Properties predicted by machine learning for materials that may not exist (not calculations):

Task: estimate the ML-r2SCAN+rVV10 result for Y5IrO6 (space group P-31m).
Answer: estimated band gap 1.13 eV

Task: estimate the ML-r2SCAN+U result for monoclinic AlCu₆O₁₂Se₂V (space group P2₁/c, #14).
Answer: estimated band gap 0.97 eV